ML-r2SCAN+rVV10 predicts that triclinic Ca2MgPAs in P-1 (300 K) has an isotope-pure lattice thermal conductivity (LTC) of 2.84 W m⁻¹ K⁻¹.

ML-r²SCAN predicts that Ti21Nb6P26W3N2 in P-6m2 has a bulk modulus B of 179 GPa.

ML-r2SCAN+rVV10 predicts that the CoSi2(110)/AlB2-type YSi2(10-10) interface (remark: this method failed a lab check) has an interfacial work of separation of 2.60 J/m².

ML-r2SCAN with HSE06 band edges gives Li(Zn) in cubic ordered Cd0.25Zn0.75Te in P-43m (remark: further charges may be stable) an acceptor ionization energy (0/1-) of 0.06 eV.

ML-r²SCAN predicts that the interchange of one Mg atom and one Zn atom in tetragonal intermetallic La3Mg2Zn in P4/mmm (charge: 0) has an E_f (close antisite pair) of 0.03 eV.

ML-r²SCAN gives the interchange of one Cu atom and one Cd atom in tetragonal copper cadmium tin sulfide in I-42m (charge: 0) an E_f (close antisite pair) of 0.27 eV.

ML-r2SCAN+rVV10 predicts that orthorhombic Fr2Te3 (francium telluride) in Pnma has an average lattice thermal conductivity κ_L at 300 K without isotope scattering (Boltzmann transport equation, r2SCAN) of 0.317 W m⁻¹ K⁻¹.

ML-r2SCAN+rVV10 with HSE06 band edges gives a Ti(10-11) contact to monolayer MoSe2 (remark: this method failed a lab check) an n-type Schottky barrier of 0.88 eV.

ML-r2SCAN with HSE06's shift gives amorphous Zr60Al26Sr14 oxynitride with 46% N (remark: a learned potential made the glass; this method failed a lab check) a predicted Tauc gap of 3.31 eV.

ML-r²SCAN gives monoclinic SrV3NSe4 in Pm a shear modulus of 32.6 GPa.

ML-r²SCAN gives tetragonal intermetallic ZrNi9Hf2 in P4/mmm a shear modulus of 94 GPa.

ML-r2SCAN+rVV10 predicts that Zn(0001) on top of Mo2N(001) (remark: this method failed a lab check) has an interfacial work of separation of 2.15 J/m².

ML-r²SCAN predicts that the (001) face of tetragonal Sc4AlAs5 (scandium aluminum arsenide) in I4/m has an E_surf of 0.66 J/m².

ML-HSE predicts that monoclinic C4H12CuS2O4 in P21/c has a predicted E_g of 3.49 eV.

ML-r2SCAN+U gives orthorhombic Sr4LuScCo2O10 in Cmc21 (300 K) an isotope-pure lattice thermal conductivity (LTC) of 2.97 W m⁻¹ K⁻¹.

ML-HSE gives B-type thulium disilicate (remark: without LO-TO splitting) a highest Γ-point phonon frequency of 1080 1/cm.

ML-r2SCAN+rVV10 predicts that the MgAl2Se4(0001)/ZrGeO4(103) interface, fit 3 (remark: this method failed a lab check) has an interfacial work of separation of 0.38 J/m².

ML-r2SCAN+rVV10 with HSE06 band edges predicts that monoclinic Ga2O3(100) grown on SrH2(011), fit 2 has a band offset VBM(film) − VBM(substrate) of -1.71 eV.

ML-r2SCAN+rVV10 predicts that P42/mnm SnO2(101) on I-42d AgGaS2(101) (remark: this method failed a lab check) has an interfacial work of separation of 1.11 J/m².

ML-r²SCAN predicts that cubic Re2FeNi12Rh8In6 in Fm-3m has an E_f of -0.13 eV/atom.

ML-RPBE gives the orthorhombic intermetallic Pt7Zn12 (100) surface in Pbam a RPBE-calculated adsorption energy E_ads for CO of -0.87 eV.

ML-r²SCAN predicts that the (110) surface of Ta2VC in Fm-3m has an E_surf of 2.59 J/m².

ML-HSE06 with spin–orbit coupling predicts that Zn0.1875Cd0.8125Se0.5625Te0.4375/In0.25Al0.75As0.375Sb0.625 on GaSb(001) (remark: this method failed a lab check) has a band offset CBM(second layer) − CBM(first layer) of 0.77 eV.

ML-r²SCAN gives an isolated Au impurity in cubic zinc in Fm-3m an E_sol relative to the pure solute element of -0.14 eV.